| Crystal | Space group | Case | Theory | Remark | Result |
|---|---|---|---|---|---|
| I4/mcm Ta2B(101) on R-3c Al2O3(0001), fit 2 | - | - | ML-r2SCAN+rVV10 with HSE06 band edges | this method failed a lab check | n-SBH 3.79 eV |
| CuGaO₂ (copper gallium oxide) | No. 166 | (10-10)-oriented surface | ML-r2SCAN+U+rVV10 | - | VBM depth below vacuum 5.24 eV |
| Bi₂SeS₂ | No. 62 | (100)-oriented surface | ML-r²SCAN | - | VBM depth below vacuum 5.65 eV |
| W | Pm-3n | dilute Cu solute | ML-r²SCAN | - | ΔH_sol (elemental solute reference) 1.23 eV |